# Learned estimates of DFT results for possibly hypothetical materials (not first-principles results)

formula & symmetry & case & method & surface energy [J/m^2] \\
\hline
rhombohedral Ca3Y4O9(0001) & No. 155 & - & ML-r2SCAN & 1.30 \\
orthorhombic Gd9Zr21Ga4O44(310) & No. 20 & - & ML-r2SCAN & 1.40 \\
monoclinic Mn6Cu4Pd9Pt2Au8(20-1) & No. 12 & - & ML-r2SCAN & 1.46 \\
cubic MoCo(100) & No. 198 & - & ML-r2SCAN & 2.81 \\
cubic Pd3Cu(110) & No. 221 & - & ML-r2SCAN & 1.76 \\
rhombohedral In16Ga6FeBi6(14-50) & No. 146 & - & ML-r2SCAN & 0.40 \\
Zr4Mo4NO3 & P2 & (10-1) surface & ML-r2SCAN & 2.08 \\
hexagonal GdCo3MgB(11-22) & No. 191 & - & ML-r2SCAN & 1.81 \\
Sb6O & C2/m & (001) surface & ML-r2SCAN & 0.12 \\
orthorhombic SrMn2SnO6(031) & No. 38 & - & ML-PBEsol & 1.07 \\
orthorhombic Fr2AgBi(010) & No. 63 & - & ML-r2SCAN+rVV10 & 0.24 \\
tetragonal Ca5Pt3Au2N3(100) & No. 140 & - & ML-r2SCAN & 1.02 \\
cubic Re4As5S4(100) & No. 216 & - & ML-r2SCAN & 0.81 \\
La3B12N2 & I4/mmm & (101) surface & ML-r2SCAN & 1.58 \\
monoclinic Cs2Te2F(112) & No. 12 & - & ML-r2SCAN & 0.15 \\
monoclinic Ca3BiLu8O16(10-1) & No. 6 & - & ML-r2SCAN & 1.05 \\